1. C6H11Br2Ta3O10 (space group P-1): ML-r2SCAN+rVV10 V/N 12 Å^3/atom
2. YHfZn3Bi3 (space group R3m): ML-r2SCAN V/N 25 Å^3/atom
3. Zn3Ni5Hg3Au2F30 (space group I222): ML-r2SCAN+U V/N 13 Å^3/atom
4. Ca2InSi (space group P21/m): ML-r2SCAN V/N 28 Å^3/atom
5. PaZnAl2 (space group I4/mmm): ML-r2SCAN V/N 19 Å^3/atom
6. Ti2HfO6 (space group P-31m): ML-r2SCAN+U+rVV10 V/N 11 Å^3/atom
7. Ag6Rh5Ir (space group Cmmm): ML-r2SCAN V/N 15 Å^3/atom
8. LaPt2Zn (space group R-3m): ML-r2SCAN V/N 20 Å^3/atom
9. TiGa2Sn4Te4Se6 (space group P-3m1): ML-PBEsol V/N 28 Å^3/atom
10. RbScMo2O8 (space group P-3m1): ML-r2SCAN V/N 19 Å^3/atom
11. Na2AuS (space group P4/mmm): ML-r2SCAN V/N 22 Å^3/atom
12. Ir5S4 (space group P21/c): ML-r2SCAN V/N 16 Å^3/atom
13. SrIrGeSi2 (space group I4mm): ML-r2SCAN V/N 19 Å^3/atom
14. NbVNi9Hg9As2N8 (space group Cm): ML-PBEsol V/N 15 Å^3/atom
15. BaIrGa2 (space group Cmcm): ML-r2SCAN V/N 23 Å^3/atom
16. Pr2V12P7 (space group Pm): ML-r2SCAN V/N 15 Å^3/atom
17. CuGa2VN4 (space group I-42m): ML-r2SCAN V/N 11 Å^3/atom
18. Y2V2N5 (space group C2/m): ML-r2SCAN V/N 13 Å^3/atom
19. Pt6GaBi (space group P4/mmm): ML-r2SCAN V/N 16 Å^3/atom
20. Fe2PdS4 (space group Cmmm): ML-r2SCAN+rVV10 V/N 17 Å^3/atom
21. Sr2Zr6Sc3ZnGa2 (space group C2/m): ML-r2SCAN V/N 24 Å^3/atom
22. KNaSeO3 (space group P-3m1): ML-r2SCAN V/N 16 Å^3/atom
23. CuMg30InPb16O72 (space group P3): ML-r2SCAN V/N 11 Å^3/atom
24. La26In4Ag8H4Pb (space group I4/mmm): ML-r2SCAN V/N 30 Å^3/atom